ML estimates for materials that may not exist (not first-principles results)

Calculations on a Rb atom occupying an O lattice site (RbO) in Si5O(PO4)6 (R-3) with ML-HSE (remark: further charges may be stable) yield a (0/1+) thermodynamic transition level above the valence band edge of 5.1 eV.
Calculations on a Tc vacancy (VTc) in Y4Tc3O12 (P1) with ML-r²SCAN with HSE06 band edges (remark: further charges may be stable) yield a (0/1+) thermodynamic transition level above the valence band edge of 0.8 eV.
With ML-r²SCAN with HSE06 band edges, we obtain for Br on O's site in Rb3NaGd4O8 (R-3) (remark: further charges may be stable) a (0/1+) thermodynamic transition level above the valence band edge of 4.8 eV.
Calculations on interstitial O in Sr3Nb4GeAs4O24 (P-1) with ML-r²SCAN with HSE06 band edges (remark: further charges may be stable) yield a (0/1+) thermodynamic transition level above the valence band edge of 1.4 eV.
With ML-DD-RSH-CAM, we obtain for an O vacancy (VO) in Mg2SnO4 (Imma) (remark: further charges may be stable) a (0/1+) thermodynamic transition level above the valence band edge of 4.2 eV.
With ML-r²SCAN with HSE06 band edges, we obtain for Nb on Ag's site in Sc2NbAg3S7 (C2/c) (remark: further charges may be stable) a (0/1+) thermodynamic transition level above the valence band edge of 0.8 eV.
With ML-r²SCAN+rVV10 with HSE06 band edges, we obtain for substitutional Ho on the Na site in TiScNa₂S₄ (P2/m, #10) (remark: further charges may be stable; 4f levels left out) a (0/1+) thermodynamic transition level above the valence band edge of 1.6 eV.
Calculations on a C atom occupying an O lattice site (CO) in K2TiO3 (Cmcm) with ML-r²SCAN with HSE06 band edges (remark: further charges may be stable) yield a (0/1+) thermodynamic transition level above the valence band edge of 2.7 eV.
With ML-r²SCAN+rVV10 with HSE06 band edges, we obtain for an Ag atom occupying an In lattice site (AgIn) in In4As3P (Pmm2) (remark: further charges may be stable) a (0/1+) thermodynamic transition level above the valence band edge of 0.0 eV.
Calculations on a N vacancy (VN) in C28H36N2 (P-1) with ML-HSE (remark: further charges may be stable) yield a (0/1+) thermodynamic transition level above the valence band edge of 0.4 eV.
Calculations on a Zr atom occupying an As lattice site (ZrAs) in KAs2 (Pc) with ML-HSE (remark: further charges may be stable) yield a (0/1+) thermodynamic transition level above the valence band edge of 0.6 eV.
Calculations on Au on Ga's site in Cu2GaAlO4 (P-3m1) with ML-r²SCAN with HSE06 band edges (remark: further charges may be stable) yield a (0/1+) thermodynamic transition level above the valence band edge of 0.6 eV.
Calculations on a Nb self-interstitial (Nb_i) in CaNb2O6 (C2/m) with ML-HSE (remark: further charges may be stable) yield a (0/1+) thermodynamic transition level above the valence band edge of 4.2 eV.
Calculations on a Zr atom occupying a Lu lattice site (ZrLu) in Lu2Ti4O11 (C2/c) with ML-HSE (remark: further charges may be stable) yield a (0/1+) thermodynamic transition level above the valence band edge of 4.2 eV.
With ML-DD-RSH-CAM, we obtain for a N vacancy (VN) in ZnHfN2 (P3m1) (remark: further charges may be stable) a (0/1+) thermodynamic transition level above the valence band edge of 3.1 eV.
Calculations on a Sn atom occupying an In lattice site (SnIn) in InP (F-43m) with ML-r²SCAN+rVV10 with HSE06 band edges (remark: further charges may be stable) yield a (0/1+) thermodynamic transition level above the valence band edge of 1.4 eV.
With ML-r²SCAN with HSE06 band edges, we obtain for a N atom occupying an O lattice site (NO) in β-NaAlO2 (remark: further charges may be stable) a (0/1+) thermodynamic transition level above the valence band edge of 1.2 eV.
Calculations on a Te-on-Al antisite (Te_Al) in LuAl9V3Te18 (P-4m2) with ML-HSE (remark: further charges may be stable) yield a (0/1+) thermodynamic transition level above the valence band edge of 0.4 eV.
Calculations on an O vacancy (VO) in Ca5MnO6 (C2/m) with ML-r²SCAN with HSE06 band edges (remark: further charges may be stable) yield a (0/1+) thermodynamic transition level above the valence band edge of 2.9 eV.
With ML-HSE, we obtain for an As vacancy (VAs) in Ga5As4P (I-4m2) (remark: further charges may be stable) a (0/1+) thermodynamic transition level above the valence band edge of 0.9 eV.
Calculations on a Se self-interstitial (Se_i) in As2Se3 (R3c) with ML-r²SCAN+rVV10 with HSE06 band edges (remark: further charges may be stable) yield a (0/1+) thermodynamic transition level above the valence band edge of 0.4 eV.
Calculations on interstitial H (H_i) in CaMgB14 (Imma) with ML-r²SCAN with HSE06 band edges (remark: further charges may be stable) yield a (0/1+) thermodynamic transition level above the valence band edge of 1.8 eV.
With ML-r²SCAN with HSE06 band edges, we obtain for a S self-interstitial (S_i) in Mg4Zn3Bi4S13 (P21) (remark: further charges may be stable) a (0/1+) thermodynamic transition level above the valence band edge of 0.6 eV.
With ML-HSE, we obtain for Y on Ba's site in Ba2Ge (Pnma) (remark: further charges may be stable) a (0/1+) thermodynamic transition level above the valence band edge of 0.3 eV.